Machine-learning estimates, not calculations

Q: What does ML-estimated HSE06 give for Al on Si's site next to Ti on C's site in 4H-SiC (space group P63mc)?
A: The fixed-charge binding energy for Al_Si(-1) + Ti_C(+2) → Al_Si–Ti_C(+1) is 1.52 eV.